# Output of a DFT surrogate for materials that may not exist (not first-principles results)

crystal	functional	remark	hole barrier from the first layer into the second [eV]
interface of SrZr₀.₂₅Ti₀.₇₅O₃ with BaZr₀.₅Ti₀.₅O₃ (substrate: SrTiO₃(001))	an ML model of a dielectric-dependent hybrid+SOC	this method failed a lab check	0.07
interface of KTa₀.₂₅Nb₀.₇₅O₃ with PbTiO₃ (substrate: SrTiO₃(001))	an ML model of a dielectric-dependent hybrid+SOC	this method failed a lab check	-1.19
interface of NaTaO₃ with KTaO₃ (substrate: SrGeO₃(001))	an ML model of a dielectric-dependent hybrid+SOC	this method failed a lab check	-0.10
interface of Ba₀.₅Sr₀.₅Sn₀.₂₅Ge₀.₇₅O₃ with KNbO₃ (substrate: PrScO₃(001))	an ML model of a dielectric-dependent hybrid+SOC	this method failed a lab check	0.08
interface of β-Ga₂O₃ with β-AlIn₀.₂₅Ga₀.₇₅O₃ (substrate: β-Al₀.₂₅Ga₁.₇₅O₃(−201))	an ML model of a dielectric-dependent hybrid+SOC	this method failed a lab check	0.03
interface of PbZr₀.₇₅Sn₀.₂₅O₃ with PbZrO₃ (substrate: SrTiO₃(001))	an ML model of a dielectric-dependent hybrid+SOC	this method failed a lab check	-0.06
interface of PbZr₀.₂₅Ti₀.₇₅O₃ with KTa₀.₇₅Nb₀.₂₅O₃ (substrate: Ba₀.₅Sr₀.₅Zr₀.₅Ti₀.₅O₃(001))	an ML model of a dielectric-dependent hybrid+SOC	this method failed a lab check	0.83
KNbO3/Sr0.5Pb0.5TiO3 on AgTaO3(001)	an ML model of a dielectric-dependent hybrid+SOC	this method failed a lab check	-1.05
interface of β-Al₀.₅In₀.₂₅Ga₁.₂₅O₃ with β-Al₀.₅In₀.₅GaO₃ (substrate: β-In₀.₂₅Ga₁.₇₅O₃(001))	an ML model of a dielectric-dependent hybrid+SOC	this method failed a lab check	-0.09
interface of β-Ga₂O₃ with β-AlIn₀.₂₅Ga₀.₇₅O₃ (substrate: β-Al₀.₅Ga₁.₅O₃(010))	an ML model of a dielectric-dependent hybrid+SOC	this method failed a lab check	0.06
interface of SrTiO₃ with LaAl₀.₅Sc₀.₅O₃ (substrate: BaTiO₃(001))	an ML model of a dielectric-dependent hybrid+SOC	this method failed a lab check	0.37
interface of Ba₀.₅Pb₀.₅Hf₀.₂₅Ti₀.₇₅O₃ with Sr₀.₅Pb₀.₅SnO₃ (substrate: BiSc₀.₇₅In₀.₂₅O₃(001))	an ML model of a dielectric-dependent hybrid+SOC	this method failed a lab check	0.13
interface of BiScO₃ with LaAl₀.₅Sc₀.₅O₃ (substrate: PrScO₃(001))	an ML model of a dielectric-dependent hybrid+SOC	this method failed a lab check	0.88
interface of SrHf₀.₂₅Ti₀.₇₅O₃ with SrTiO₃ (substrate: AgTaO₃(001))	an ML model of a dielectric-dependent hybrid+SOC	this method failed a lab check	-0.26
YScO3/KTa0.75Nb0.25O3 on K0.5Ag0.5NbO3(001)	an ML model of a dielectric-dependent hybrid+SOC	this method failed a lab check	0.00
interface of PbZr₀.₇₅Ge₀.₂₅O₃ with SrHf₀.₂₅Ti₀.₇₅O₃ (substrate: Ba₀.₅Pb₀.₅TiO₃(001))	an ML model of a dielectric-dependent hybrid+SOC	this method failed a lab check	0.79
interface of LaAl₀.₇₅Sc₀.₂₅O₃ with Ca₀.₅Pb₀.₅HfO₃ (substrate: PbSnO₃(001))	an ML model of a dielectric-dependent hybrid+SOC	this method failed a lab check	-0.96
interface of Na₀.₅Ag₀.₅TaO₃ with K₀.₅Na₀.₅SbO₃ (substrate: SrSnO₃(001))	an ML model of a dielectric-dependent hybrid+SOC	this method failed a lab check	0.74
interface of β-Al₀.₇₅Ga₁.₂₅O₃ with β-Al₀.₂₅In₀.₅Ga₁.₂₅O₃ (substrate: β-Al₀.₂₅Ga₁.₇₅O₃(−201))	an ML model of a dielectric-dependent hybrid+SOC	this method failed a lab check	-0.49
interface of β-Al₀.₅In₀.₂₅Ga₁.₂₅O₃ with β-AlGaO₃ (substrate: β-Al₀.₇₅Ga₁.₂₅O₃(001))	an ML model of a dielectric-dependent hybrid+SOC	this method failed a lab check	0.23
interface of Sr₀.₅Pb₀.₅Sn₀.₅Ti₀.₅O₃ with PbSnO₃ (substrate: PrScO₃(001))	an ML model of a dielectric-dependent hybrid+SOC	this method failed a lab check	0.12
interface of β-Al₀.₇₅Ga₁.₂₅O₃ with β-Al₀.₅In₀.₅GaO₃ (substrate: β-Al₁.₂₅Ga₀.₇₅O₃(−201))	an ML model of a dielectric-dependent hybrid+SOC	this method failed a lab check	-0.60
interface of La₀.₅Bi₀.₅ScO₃ with KTa₀.₂₅Nb₀.₇₅O₃ (substrate: PbSn₀.₅Ti₀.₅O₃(001))	an ML model of a dielectric-dependent hybrid+SOC	this method failed a lab check	0.80
interface of K₀.₅Na₀.₅NbO₃ with AgNbO₃ (substrate: Sr₀.₅Ca₀.₅HfO₃(001))	an ML model of a dielectric-dependent hybrid+SOC	this method failed a lab check	-0.54
interface of β-Al₀.₅In₀.₂₅Ga₁.₂₅O₃ with β-Al₁.₂₅In₀.₅Ga₀.₂₅O₃ (substrate: β-Al₀.₇₅Ga₁.₂₅O₃(001))	an ML model of a dielectric-dependent hybrid+SOC	this method failed a lab check	0.14
β-Al1.25Ga0.75O3/β-In0.25Ga1.75O3 on β-Al0.75In0.5Ga0.75O3(010)	an ML model of a dielectric-dependent hybrid+SOC	this method failed a lab check	-0.02
interface of β-Al₀.₂₅In₀.₅Ga₁.₂₅O₃ with β-Al₁.₂₅In₀.₂₅Ga₀.₅O₃ (substrate: β-Ga₂O₃(−201))	an ML model of a dielectric-dependent hybrid+SOC	this method failed a lab check	0.52
interface of β-Al₀.₂₅In₀.₅Ga₁.₂₅O₃ with β-La₁.₅Ga₀.₅O₃ (substrate: β-Al₀.₂₅In₀.₂₅Ga₁.₅O₃(−201))	an ML model of a dielectric-dependent hybrid+SOC	this method failed a lab check	0.16
interface of β-Al₁.₂₅In₀.₂₅Ga₀.₅O₃ with β-Al₁.₂₅Ga₀.₇₅O₃ (substrate: β-AlGaO₃(−201))	an ML model of a dielectric-dependent hybrid+SOC	this method failed a lab check	0.27
interface of K₀.₅Na₀.₅TaO₃ with SrSnO₃ (substrate: BaZr₀.₇₅Ti₀.₂₅O₃(001))	an ML model of a dielectric-dependent hybrid+SOC	this method failed a lab check	0.59
β-Al1.5In0.25Ga0.25O3/β-Al0.75Ga1.25O3 on β-Al0.5Ga1.5O3(001)	an ML model of a dielectric-dependent hybrid+SOC	this method failed a lab check	-0.20
interface of β-AlGaO₃ with β-Al₀.₇₅In₀.₅Ga₀.₇₅O₃ (substrate: β-Al₁.₂₅Ga₀.₇₅O₃(−201))	an ML model of a dielectric-dependent hybrid+SOC	this method failed a lab check	-0.58